## LaRh(010) (Cmcm) covered by ZnS(110) (F$\bar{4}$3m)
ML-r2SCAN+rVV10 results
remark: this method failed a lab check
work of separation: 1.5 J/m²